Learned estimates of DFT results for materials that may not exist

Calculations on La₃CuSnSe₇ (space group I4̄m2) with ML-r²SCAN+rVV10 (remark: without LO-TO splitting) yield a highest Γ-point phonon frequency of 258 1/cm. With ML-r²SCAN, we obtain for antiperovskite La₃SnC (remark: without LO-TO splitting) a highest Γ-point phonon frequency of 276 1/cm. With ML-r²SCAN, we obtain for sodium monogermanide (space group P2₁/c) (remark: without LO-TO splitting) a highest Γ-point phonon frequency of 263 1/cm. Calculations on lithium metatitanate (space group Cmc2₁) with ML-r²SCAN (remark: without LO-TO splitting) yield a highest Γ-point phonon frequency of 811 1/cm. Calculations on K₂YNpO₆ (space group Fm3̄m) with ML-r²SCAN (remark: without LO-TO splitting) yield a highest Γ-point phonon frequency of 769 1/cm. With ML-r²SCAN, we obtain for Y₃₆Mo₅TeO₇₂ (space group P1̄) (remark: without LO-TO splitting) a highest Γ-point phonon frequency of 772 1/cm. With ML-r²SCAN, we obtain for Sr₂InAlO₅ (space group P2₁/m) (remark: without LO-TO splitting) a highest Γ-point phonon frequency of 815 1/cm. With ML-r²SCAN+rVV10, we obtain for BaCaCdP₂ (space group Cmc2₁) (remark: without LO-TO splitting) a highest Γ-point phonon frequency of 290 1/cm. With ML-r²SCAN, we obtain for Na₃NpO₄(OH)₂ (space group Fdd2) (remark: without LO-TO splitting) a highest Γ-point phonon frequency of 3533 1/cm. With ML-r²SCAN, we obtain for Ca₂NiAuO₄ (space group P4/mmm) (remark: without LO-TO splitting) a highest Γ-point phonon frequency of 615 1/cm. With ML-r²SCAN+U, we obtain for Sr2VOF6 (space group Cc) (remark: without LO-TO splitting) a highest Γ-point phonon frequency of 975 1/cm. Calculations on Sn2S5 (space group C2/m) with ML-r²SCAN+rVV10 (remark: without LO-TO splitting) yield a highest Γ-point phonon frequency of 441 1/cm. With ML-r²SCAN+rVV10, we obtain for La₂SiO₄ (space group R3̄m) (remark: without LO-TO splitting) a highest Γ-point phonon frequency of 760 1/cm. With ML-r²SCAN, we obtain for C₄H₁₁NO₂ (space group P2₁/c) (remark: without LO-TO splitting) a highest Γ-point phonon frequency of 3297 1/cm. Calculations on RaSr2Zn2BiAs2 (space group P23) with ML-r²SCAN (remark: without LO-TO splitting) yield a highest Γ-point phonon frequency of 196 1/cm. Calculations on CsCaTiSb3O11 (space group Pnma) with ML-r²SCAN (remark: without LO-TO splitting) yield a highest Γ-point phonon frequency of 845 1/cm.